Within ML-r2SCAN+rVV10, the (001) surface of CuAl4As3Te2 (space group I-4m2) is found to have an ionization energy of 5.3 eV.
Na4Al3Ge3O12Br sodalite was studied in ML-r²SCAN, where its static dielectric constant equals 5.0.